AgCuAl2O4 (I-42m), Ag vacancy
functional: ML-r2SCAN with HSE06 band edges
remark: further charges may be stable
transition level ε(0/−) measured from the VBM: 0.74 eV

P dissolved in Ni at 550 K
functional: ML-r2SCAN meta-GGA
ΔG_seg at grain boundaries: -1.05 eV